# Neural-network predictions for real and hypothetical materials

crystal  symmetry  functional  result
MgS0.3125Se0.6875/Si0.125Ge0.875 heterojunction on Ge(110)  -  ML-HSE06 + SOC  estimated bandgap of Si0.125Ge0.875 0.75 eV
Sn2Te3  P-31m, #162  ML-rev-vdW-DF2  volumetric mass density 6.32 g/cm^3
Au4Ga3ZnLa2  P-4m2, #115  ML-r2SCAN  width of the hyperbolic region 0.000 eV
Ag2K  P-62m  ML-r2SCAN  average sound speed v_avg 1.83 km s⁻¹
NiHf2Ca  P4mm, #99  ML-r2SCAN  unscreened free-electron (Drude) plasma energy 3.50 eV
InSc4LaSiTe4  I4/mmm, #139  ML-r2SCAN  minimum unscreened plasma energy over polarizations 1.44 eV
RuIn2Zr3  P4/mmm, #123  ML-r2SCAN  minimum unscreened plasma energy over polarizations 2.34 eV
HfMn2S6  C2/m, #12  ML-r2SCAN+rVV10  mean-field ordering temperature 200 K
Sc8ZnSiSb2Se4  F-43m  ML-r2SCAN  minimum unscreened plasma energy over polarizations 2.31 eV
Mn6Ge4Pt5Pb15O45  P2, #3  ML-r2SCAN+U  transverse sound velocity 2.11 km s⁻¹
Sn2InHf2YS7  P-1, #2  ML-r2SCAN shifted to the HSE06 gap  α_direct at λ = 589 nm 8.9 per μm
Hf2Mn3  R-3m, #166  ML-r2SCAN  density of states at the Fermi level with spin-orbit coupling 0.72 per eV per atom